Machine-learning estimates, not calculations

Q: What does ML-predicted r2SCAN+rVV10 give for the γ-Sr2GeSe4 (100)/hexagonal CdSe (11-20) interface?
A: The work of separation is 0.45 J m-2.

Task: estimate the ML-predicted r2SCAN+rVV10 result for the tetragonal V3B2 (100)/monoclinic CuNbO3 (110) interface (remark: this method failed a lab check: work of separation).
Answer: work of separation 2.86 J m-2